At the ML-r2SCAN with HSE06 band edges level, fluorine replacing arsenic (F_As) in Gd2Ga2As2O9 (space group Pbam) (remark: further charges may be stable) shows a (1+/0) donor level above the valence band of 1.3 eV. According to ML-r2SCAN with HSE06 band edges, strontium replacing copper (Sr_Cu) in CuGaS2 (copper gallium sulfide) (space group I-42d) (remark: further charges may be stable) has a (1+/0) donor level above the valence band of 2.1 eV. According to ML-r2SCAN with HSE06 band edges, Al on Mg's site in Mg3Ga4Sn3N10 (space group Pnma) (remark: further charges may be stable) has a (1+/0) donor level above the valence band of 2.1 eV. According to ML-r2SCAN+rVV10 with HSE06 band edges, interstitial Te in CoAlTe2 (space group I-42d) (remark: further charges may be stable) has a (1+/0) donor level above the valence band of 0.4 eV. At the ML-HSE06 hybrid DFT level, the antimony self-interstitial (Sb_i) in Mg2SrSb2 (space group P-3m1) (remark: further charges may be stable) shows a (1+/0) donor level above the valence band of 0.8 eV. At the ML-HSE06 hybrid DFT level, fluorine replacing oxygen (F_O) in Ba2SrLa2O6 (space group Pnma) (remark: further charges may be stable) shows a (1+/0) donor level above the valence band of 4.3 eV. At the ML-DD-RSH-CAM level, Al on Y's site in YAlO3 (space group R-3) (remark: further charges may be stable) shows a (1+/0) donor level above the valence band of 1.8 eV. At the ML-r2SCAN with HSE06 band edges level, Pb on Bi's site in BiSbO4 (space group C2/c) (remark: further charges may be stable) shows a (1+/0) donor level above the valence band of 0.9 eV. At the ML-r2SCAN with HSE06 band edges level, chlorine replacing sulfur (Cl_S) in CuLaS2 (space group P21/c) (remark: further charges may be stable) shows a (1+/0) donor level above the valence band of 2.2 eV. At the ML-DD-RSH-CAM level, a silicon antisite on the cadmium site (Si_Cd) in Cd3SiGe2P6 (space group I-42d) (remark: further charges may be stable) shows a (1+/0) donor level above the valence band of 1.3 eV. According to ML-r2SCAN with HSE06 band edges, arsenic replacing silicon (As_Si) in SnCd2SiP4 (space group I-4) (remark: further charges may be stable) has a (1+/0) donor level above the valence band of 1.4 eV. According to ML-r2SCAN+rVV10 with HSE06 band edges, Ca vacancy in CaY2Te4 (space group P2/m) (remark: further charges may be stable) has a (1+/0) donor level above the valence band of 0.0 eV. According to ML-r2SCAN with HSE06 band edges, vanadium replacing indium in LaInO3 (lanthanum indate) (space group Pnma) (remark: further charges may be stable) has a (1+/0) donor level above the valence band of 2.8 eV. According to ML-HSE06 hybrid DFT, interstitial Pd in ZrPdP2O7 (space group Imma) (remark: further charges may be stable) has a (1+/0) donor level above the valence band of 1.0 eV. According to ML-DD-RSH-CAM, tungsten replacing tantalum (W_Ta) in orthorhombic zinc tantalate (remark: further charges may be stable) has a (1+/0) donor level above the valence band of 4.1 eV. At the ML-r2SCAN+rVV10 with HSE06 band edges level, cobalt replacing copper (Co_Cu) in Cu2BaGeSe4 (space group P3121) (remark: further charges may be stable) shows a (1+/0) donor level above the valence band of 0.8 eV.